{"formula": "R-3m KDyS2(10-14) on I4/mmm Cs2HgO2(101), fit 2", "xc": "ML-r²SCAN+rVV10 with HSE06 band edges", "remark": "4f levels left out", "barrier height for holes going from KDyS2 to Cs2HgO2 [eV]": 1.1}
{"formula": "Ba1 O1", "sg": "P63mc", "case": "V(Ba)", "xc": "ML-r²SCAN", "remark": "further charges may be stable", "trap level Et − Ev (−1/0) [eV]": 0.7}
{"formula": "Na4CdO3", "sg": "P-1", "case": "Eu on O's site", "xc": "ML-r²SCAN with HSE06 band edges", "remark": "further charges may be stable", "trap level Et − Ev (0/+1) [eV]": 2.4}
{"formula": "Ca8 Cd2 Cl10 Se6 Sr1", "sg": "C2/c", "xc": "ML-r²SCAN+rVV10", "hole mass [m_e]": 1.8}
{"formula": "Lu3Ni on an a-HfSiO4 substrate", "xc": "ML-r²SCAN", "remark": "a learned potential made the glass; this method failed a lab check", "gate electrode EWF [eV]": 3.7}
{"formula": "Ga1 Mg12 Zn6", "sg": "R-3", "xc": "ML-r²SCAN", "bulk modulus K [GPa]": 50}
{"formula": "Tm2InNi5Ir4Ru2", "sg": "Pm", "xc": "ML-r²SCAN", "enthalpy of formation [eV/atom]": -0.3}
{"formula": "Au1 Cr12 Mn2 Pd1 Sb2", "sg": "P-62m", "xc": "ML-r²SCAN", "bulk modulus K [GPa]": 89}